Estimated by a model fitted to DFT

* P-3m1 SiTe2(10-10) on R-3m NaLuS2(0001): ML-predicted r2SCAN+rVV10 (remark: this method failed a lab check: work of separation) work of separation 0.4 J m-2
* tetragonal MoSi2 (001) on top of trigonal IrGe4 (0001): ML-predicted r2SCAN+rVV10 work of separation 2.6 J m-2
* hexagonal Ru (10-10) on top of rhombohedral RbLuO2 (0001): ML-predicted r2SCAN+rVV10 (remark: this method failed a lab check: work of separation) work of separation 0.7 J m-2
* cubic La2Sn2O7 (100) on top of cubic GaP (100): ML-predicted r2SCAN+rVV10 work of separation 2.8 J m-2
* orthorhombic FeAs2 (101) on top of tetragonal Pb2ZrTiO6 (110) [perovskite (100)]: ML-predicted r2SCAN+rVV10 work of separation 1.2 J m-2
* monoclinic TaON (100) on top of tetragonal ZnGa2S4 (100): ML-predicted r2SCAN+rVV10 work of separation 0.8 J m-2
* cubic LaPd3 (100) on top of tetragonal Ca4Bi2O (001): ML-predicted r2SCAN+rVV10 (remark: this method failed a lab check: work of separation) work of separation 1.7 J m-2
* W5Si3 (101)/Mo (110) interface: ML-predicted r2SCAN+rVV10 (remark: this method has passed no lab check, and failed one on pairs that react) work of separation 4.8 J m-2
* hexagonal Tb (10-11) on top of monoclinic Ga2O3 (100): ML-predicted r2SCAN+rVV10 (remark: this method failed a lab check: work of separation) work of separation 2.3 J m-2
* hexagonal Ti2GaC (10-10) on top of cubic ZnTe (110): ML-predicted r2SCAN+rVV10 (remark: this method failed a lab check: work of separation) work of separation 0.8 J m-2
* Pm-3m Ti3InN(100) on P4/mmm NbIr(110): ML-predicted r2SCAN+rVV10 work of separation 4.2 J m-2
* trigonal CaMg2Sb2 (0001) on top of cubic InP (111)B: ML-predicted r2SCAN+rVV10 work of separation 1.2 J m-2
* cubic Fe (100) on top of rhombohedral RbTbSe2 (10-14): ML-predicted r2SCAN+rVV10 (remark: this method failed a lab check: work of separation) work of separation 1.1 J m-2
* hexagonal LaCu2 (10-11) on top of tetragonal TiAl (101): ML-predicted r2SCAN+rVV10 work of separation 2.5 J m-2
* cubic Cu15Si4 (100) on top of tetragonal K2UO4 (001): ML-predicted r2SCAN+rVV10 (remark: this method failed a lab check: work of separation) work of separation 0.9 J m-2
* P4/mmm MnPt(001) on P4/mmm CoPt(001): ML-predicted r2SCAN+rVV10 work of separation 4.6 J m-2
* Pm-3m YPd3(110) on Fm-3m Rb2SnCl6(110): ML-predicted r2SCAN+rVV10 (remark: this method failed a lab check: work of separation) work of separation 1.5 J m-2
* SiO2 (001) (I-42d) on top of cubic Ca3SnO (100): ML-predicted r2SCAN+rVV10 work of separation 2 J m-2
* cubic Na (111) on top of cubic CoAl (100): ML-predicted r2SCAN+rVV10 work of separation 1.5 J m-2
* cubic MgS (100) on top of orthorhombic La3TaO7 (001): ML-predicted r2SCAN+rVV10 work of separation 1.2 J m-2
* Fm-3m NiSi2(110) on Fd-3m NdPt2(110): ML-predicted r2SCAN+rVV10 work of separation 3.1 J m-2
* tetragonal FePt (001) on top of cubic CoSi2 (110): ML-predicted r2SCAN+rVV10 work of separation 4.3 J m-2
* rhombohedral Sb2Te3 (0001) on top of cubic Ar (111): ML-predicted r2SCAN+rVV10 work of separation 0.1 J m-2
* cubic Cs2PtCl6 (111) on top of rhombohedral RbTbSe2 (0001): ML-predicted r2SCAN+rVV10 work of separation 0.3 J m-2
* hexagonal Ru (0001) on top of hexagonal InN (0001)B: ML-predicted r2SCAN+rVV10 (remark: this method failed a lab check: work of separation) work of separation 3.4 J m-2
* hexagonal LiPd (10-10) on top of monoclinic LuNbO4 (110): ML-predicted r2SCAN+rVV10 (remark: this method failed a lab check: work of separation) work of separation 1.4 J m-2
* cubic ScPt3 (100) on top of cubic SrZrO3 (110): ML-predicted r2SCAN+rVV10 (remark: this method failed a lab check: work of separation) work of separation 1.9 J m-2
* hexagonal TaS2 (0001) on top of cubic BP (110): ML-predicted r2SCAN+rVV10 (remark: this method failed a lab check: work of separation) work of separation 0.4 J m-2
* cubic Ir2P (110) on top of cubic ThRh3 (111): ML-predicted r2SCAN+rVV10 work of separation 3.8 J m-2
* hexagonal NbSi2 (10-10) on top of tetragonal Bi2MgO6 (110): ML-predicted r2SCAN+rVV10 (remark: this method failed a lab check: work of separation) work of separation 5.7 J m-2
* Fm-3m Al(100) on P63/mmc AgCoO2(0001): ML-predicted r2SCAN+rVV10 (remark: this method failed a lab check: work of separation) work of separation 2.4 J m-2
* hexagonal NiSb (10-11) on top of cubic ScPt (110): ML-predicted r2SCAN+rVV10 work of separation 2.4 J m-2